a-Mg₀.₅₄Ta₀.₃Zr₀.₁₆O₀.₉₉₈N₀.₄₀₈
functional: ML-DFT (r2SCAN)
remark: a learned potential made the glass
static dielectric constant: 18.0

amorphous 83MgO-11SiO₂-6HfO₂ (mol%)
functional: ML-DFT (r2SCAN)
remark: a learned potential made the glass
static dielectric constant: 10.3